Fe71Ga8Zr8B13 metallic glass by ML-r²SCAN (remark: a learned potential made the glass; the modulus is about 15% above a fully relaxed glass's) → Young's modulus (Y) 139 GPa